Predictions of a model fitted to DFT for known or invented materials:

Within ML-HSE06 + SOC, the interface of AlGaSb (37.5% Al) with In0.6875Al0.1875Ga0.125As on GaSb(001) (remark: this method failed a lab check) is found to have a CBO (second layer relative to the first layer) of -1.0 eV. Within ML-HSE06 + SOC, the interface of Al0.3125Ga0.6875As0.25P0.75 with ZnCdS (68.75% Zn) on GaAs(001) (remark: this method failed a lab check) is found to have a CBO (second layer relative to the first layer) of -0.2 eV. Within ML-HSE06 + SOC, the interface of GaN with MgZnO (18.75% Mg) on ZnO(0001) (remark: this method failed a lab check) is found to have a CBO (second layer relative to the first layer) of -0.1 eV. Within ML-HSE06 + SOC, the interface of Al0.9375Ga0.0625As0.375Sb0.625 with InAsSb (12.5% Sb) on InAs(001) (remark: this method failed a lab check) is found to have a CBO (second layer relative to the first layer) of -1.1 eV.